Ca2CuSrN2 in Pmmm by ML-r2SCAN → v_l 5.4 km s⁻¹
Ba3Bi(BO3)3 in R-3, at 300 K by ML-r2SCAN → 90% quantile of the κ_L-weighted phonon frequency distribution 141 cm^-1
CrGa2Fe3F18 in P-3m1 by ML-r2SCAN+U shifted to the HSE06 gap → Abbe value 39
Ba4NdCo2Sn2Au2 in P-1 by ML-r2SCAN → ε″ (interband, 0.5 eV) 32